These calculated values have been blurred a little, so none is exact.

Approximate r2SCAN lowest energy found relative to the nearest pair (charge +2, 3.15 Å apart) for the Sc_Si-Cl_C complex in 4H-silicon carbide: about 0.58 eV.
With approximate r2SCAN, the transition level above valence band (0/-1) for the Si_As-Mg_Ga complex in cubic gallium arsenide is -0.27 eV.
The value we adopt for the approximate r2SCAN segregation energy (from the interior of Si) of the Si/Si₀.₇₅Ge₀.₂₅(001) heterojunction with F incorporated interstitially at the interface (areal density 1.66 × 10¹⁴ cm⁻²) (remark: the alloy is an ordered stand-in) is -0.04 eV.
Here the unrelaxed work of separation for crystalline Ta₃HfN₄ on top of amorphous Al₂O₃, with 4.5 O/nm² at the interface (remark: a learned potential made the glass) is given by approximate r2SCAN as about 4.5 J/m².
The hole barrier from the first layer into the second for the interface of β-Al₁.₂₅In₀.₂₅Ga₀.₅O₃ with β-Al₀.₂₅Ga₁.₇₅O₃, coherently strained to (001)-oriented β-Al₁.₂₅In₀.₂₅Ga₀.₅O₃ (remark: this method failed a lab check: barrier for holes), according to approximate dielectric-dependent hybrid+SOC, is -0.3 eV.
The entry for the Te_As-Si_In complex in CuAu-I ordered In₀.₅Ga₀.₅As (chemically ordered alloy) records the approximate HSE06 binding energy (positive if they attract) (between neutral defects) as about -0.28 eV.
According to approximate r2SCAN, the segregation energy (from the interior of GaAs) for Cd substituting for Al or Ga at the Al₀.₂₅Ga₀.₇₅As/GaAs(001) interface (areal density 1.56 × 10¹⁴ cm⁻²) equals about 0.0 eV.
Question: For diffusion of interstitial cobalt in zinc-blende boron arsenide (singly positive, unpaired electrons: 2), what is the migration barrier (in all three dimensions) in approximate HSE06? Answer: about 1.70 eV.
System: the interface of AlAs₀.₁₈₇₅Sb₀.₈₁₂₅ with InAs, coherently strained to (001)-oriented InAs; functional: approximate HSE06+SOC; electron barrier from the first layer into the second: -1.4 eV.
We report the approximate r2SCAN+rVV10 with HSE06 band edges conduction offset (film less substrate) for a hexagonal SrIn₂P₂(101̄0)/cubic SrZrO₃(110) heterostructure as 0.4 eV.
In the case of Ag solute in Ta at 400 K, the segregation energy at the deepest site from approximate r2SCAN is -0.28 eV.
For the AlAs/GaAs(001) heterostructure with an interfacial As atom replaced by Te (areal density 1.56 × 10¹⁴ cm⁻²), the segregation energy (from the interior of GaAs) expected from approximate HSE06 is about 0.0 eV.
Our approximate r2SCAN estimate of the transition level above valence band (+1/0) for the Ca_Al-Be_Al complex in 2H-aluminum nitride (remark: the host may rearrange around Be_Al–Ca_Al(+1)) is 0.62 eV.
The entry for B on N's site next to a vacancy of N in h-BN (P63/mmc) records the approximate HSE06 binding energy (positive if they attract) (between neutral defects) as 1.9 eV.
In this work, the binding energy (positive if they attract) (between neutral defects) for the Na_Zn-Al_Zn complex in zincite (zinc oxide) (remark: a level of Na_Zn may be missing) at the approximate HSE06 level is about 2.7 eV.
When a Σ5(210) copper grain boundary in its second configuration with carbon in interstice 2 and oxygen replacing the host atom at the spacious site is treated with approximate r2SCAN (Ansatz, on a learned potential's structure, coarse mesh), the segregation energy per defect is -0.5 eV.
In the case of the interface of GaAs₀.₃₇₅Sb₀.₆₂₅ with GaAs₀.₅Sb₀.₅, coherently strained to (001)-oriented InP, the electron barrier from the first layer into the second from approximate HSE06+SOC is about -0.08 eV.
